README: all listed values are machine-learned estimates of what the stated method would give and should not be cited as calculations or measurements. Some random noise has been added.

In ML-predicted hybrid DFT (HSE06), the binding energy of the complex (neutral defects, > 0 is attractive) associated with interstitial Fe next to interstitial Mo in anatase TiO2 (I41/amd) is about 0.62 eV.
Within ML-predicted hybrid DFT (HSE06), the E_bind for neutral defects (> 0 is attractive) for the boron-cadmium pair (B_Ge–Cd_Ge) in α-germanium comes to 0.6 eV.
Property: neutral-state binding energy; system: single-layer MoTe2 with a single copper adatom sitting right next to a single fluorine atom replacing Mo; ML-predicted hybrid DFT (HSE06) value: about 2.45 eV.
For a film of Mo(110) on tetragonal zirconia-type ZrO2(001) with 5.5 boron atoms per square nanometre at the interface (remark: not checked against measurements), the interfacial work of separation (both surfaces relaxed, impurity retained by the one that binds it more strongly) at the ML-predicted DFT (r2SCAN) level of theory is 1.5 J/m².
In the ML-predicted hybrid DFT (HSE06) description of a pair made of gold in an interstitial position and a platinum substitutional (Auᵢ–Pt_Ge) in α-Ge, the pair binding energy for neutral pair from neutral constituents (> 0 is attractive) is 0.8 eV.
Within ML-predicted DFT (r2SCAN), the separation energy per unit area (after relaxation, impurity kept on the side that minimizes the energy) for RuAl(110) in contact with W-terminated WC(0001) across an interface containing chlorine impurities at 8.2e14 cm⁻² (remark: not checked against measurements) comes to 0.3 J/m².
In ML-predicted hybrid DFT (HSE06), the complex binding energy for neutral pair from neutral constituents (energy released on pairing) associated with the Sr_{W}–P_{Se} center in 2H-WSe2 is about 0.2 eV.
